Machine-learning estimates, not calculations

- TbTe(100) on top of Ag(111): ML-r²SCAN+rVV10 work of separation 1.2 J/m²